A fitted model's guesses (not first-principles results).

amorphous B26.4Y8.4Al5.2O60 by ML-r2SCAN with HSE06's shift (remark: a learned potential made the glass; this method failed a lab check) => estimated optical band gap Eg from the Tauc plot 6.78 eV
amorphous Si–B–O–N (31 at.% Si, 5.9 at.% B, 47.3 at.% O and 15.8 at.% N) by ML-r2SCAN with HSE06's shift (remark: a learned potential made the glass; this method failed a lab check) => estimated optical band gap Eg from the Tauc plot 5.62 eV
amorphous Ge88Ga6B6 oxynitride with 68% N by ML-r2SCAN with HSE06's shift (remark: a learned potential made the glass; this method failed a lab check) => estimated optical band gap Eg from the Tauc plot 3.16 eV
amorphous Nb48Zr26Si26 oxide by ML-r2SCAN with HSE06's shift (remark: a learned potential made the glass; this method failed a lab check) => estimated optical band gap Eg from the Tauc plot 4.43 eV
amorphous As54Te30Se16 by ML-r2SCAN with HSE06's shift (remark: a learned potential made the glass; this method failed a lab check) => estimated optical band gap Eg from the Tauc plot 0.85 eV
amorphous Al–Hf–Zr–O–N (25.5 at.% Al, 10.5 at.% Hf, 5.9 at.% Zr, 32.6 at.% O and 25.6 at.% N) by ML-r2SCAN with HSE06's shift (remark: a learned potential made the glass; this method failed a lab check) => estimated optical band gap Eg from the Tauc plot 3.76 eV
amorphous Ti17.5Ta10.4Y4.5O67.6 by ML-r2SCAN with HSE06's shift (remark: a learned potential made the glass; this method failed a lab check) => estimated optical band gap Eg from the Tauc plot 4.23 eV
amorphous Zr61Al32Hf7 oxynitride with 39% N by ML-r2SCAN with HSE06's shift (remark: a learned potential made the glass; this method failed a lab check) => estimated optical band gap Eg from the Tauc plot 3.43 eV
amorphous Ge–O–N (36 at.% Ge, 48 at.% O and 16 at.% N) by ML-r2SCAN with HSE06's shift (remark: a learned potential made the glass; this method failed a lab check) => estimated optical band gap Eg from the Tauc plot 3.65 eV
amorphous Si–B–O–N (35.1 at.% Si, 3.5 at.% B, 33.8 at.% O and 27.7 at.% N) by ML-r2SCAN with HSE06's shift (remark: a learned potential made the glass; this method failed a lab check) => estimated optical band gap Eg from the Tauc plot 5.15 eV
amorphous Nb67Ta17Cu16 oxide by ML-r2SCAN with HSE06's shift (remark: a learned potential made the glass; this method failed a lab check) => estimated optical band gap Eg from the Tauc plot 4.02 eV
amorphous Zn50Ti25Si25 oxide by ML-r2SCAN with HSE06's shift (remark: a learned potential made the glass; this method failed a lab check) => estimated optical band gap Eg from the Tauc plot 4.30 eV
amorphous Cr41Al36Ti23 oxynitride with 58% N by ML-r2SCAN with HSE06's shift (remark: a learned potential made the glass; this method failed a lab check) => estimated optical band gap Eg from the Tauc plot 3.02 eV
amorphous La13.1Hf8.3Zr7.3Nb5.9O65.5 by ML-r2SCAN with HSE06's shift (remark: a learned potential made the glass; this method failed a lab check) => estimated optical band gap Eg from the Tauc plot 4.70 eV
amorphous La29.4Zr8.8O61.8 by ML-r2SCAN with HSE06's shift (remark: a learned potential made the glass; this method failed a lab check) => estimated optical band gap Eg from the Tauc plot 5.06 eV
amorphous AlTeS (atomic ratio Al:Te:S = 44:16:40) by ML-r2SCAN with HSE06's shift (remark: a learned potential made the glass; this method failed a lab check) => estimated optical band gap Eg from the Tauc plot 2.12 eV
amorphous Ta17.1Si9.5Hf4O69.5 by ML-r2SCAN with HSE06's shift (remark: a learned potential made the glass; this method failed a lab check) => estimated optical band gap Eg from the Tauc plot 4.96 eV
amorphous Hf71La15Al14 oxide by ML-r2SCAN with HSE06's shift (remark: a learned potential made the glass; this method failed a lab check) => estimated optical band gap Eg from the Tauc plot 5.58 eV
amorphous Fe68Ca21Al11 oxide by ML-r2SCAN with HSE06's shift (remark: a learned potential made the glass; this method failed a lab check) => estimated optical band gap Eg from the Tauc plot 4.06 eV
amorphous B30.5Si5.7K4.5O59.3 by ML-r2SCAN with HSE06's shift (remark: a learned potential made the glass; this method failed a lab check) => estimated optical band gap Eg from the Tauc plot 7.55 eV
amorphous GeTeSe (atomic ratio Ge:Te:Se = 23:6:71) by ML-r2SCAN with HSE06's shift (remark: a learned potential made the glass; this method failed a lab check) => estimated optical band gap Eg from the Tauc plot 1.61 eV
amorphous S89Ti11 oxide by ML-r2SCAN with HSE06's shift (remark: a learned potential made the glass; this method failed a lab check) => estimated optical band gap Eg from the Tauc plot 4.13 eV
amorphous Nb18.7La5.3Zr4Si3.1O68.9 by ML-r2SCAN with HSE06's shift (remark: a learned potential made the glass; this method failed a lab check) => estimated optical band gap Eg from the Tauc plot 4.37 eV
amorphous W13.1Si12.2Ga4.5O70.3 by ML-r2SCAN with HSE06's shift (remark: a learned potential made the glass; this method failed a lab check) => estimated optical band gap Eg from the Tauc plot 4.37 eV